{"compound": "CsK3MgNiF10", "space_group": "#2", "method": "ML-HSE", "estimated band gap [eV]": 3.56}
{"compound": "Ti5NbPt2", "space_group": "#173", "method": "ML-HSE", "estimated band gap [eV]": 0.00}
{"compound": "Eu6VGe3RhW3O28", "space_group": "Ima2", "method": "ML-HSE", "estimated band gap [eV]": 1.66}
{"compound": "SrVTeXe3", "space_group": "I41md", "method": "ML-HSE", "estimated band gap [eV]": 2.59}
{"compound": "HfTi2TaN4", "space_group": "I4/mmm", "method": "ML-HSE", "estimated band gap [eV]": 0.00}
{"compound": "Cs2PdSeO", "space_group": "Imm2", "method": "ML-HSE", "estimated band gap [eV]": 2.24}
{"compound": "CuP2O6", "space_group": "#65", "method": "ML-HSE", "estimated band gap [eV]": 4.13}
{"compound": "Sc3W2MnO12", "space_group": "#3", "method": "ML-HSE", "estimated band gap [eV]": 2.57}
{"compound": "InAsSe", "space_group": "#62", "method": "ML-G0W0 with spin-orbit coupling", "estimated band gap [eV]": 1.36}
{"compound": "Cs4BeN2", "space_group": "#166", "method": "ML-HSE", "estimated band gap [eV]": 1.35}
{"compound": "Ag16Mg7TeO32", "space_group": "I-4", "method": "ML-HSE", "estimated band gap [eV]": 0.50}
{"compound": "Rb2CeBr8", "space_group": "#12", "method": "ML-HSE", "estimated band gap [eV]": 2.26}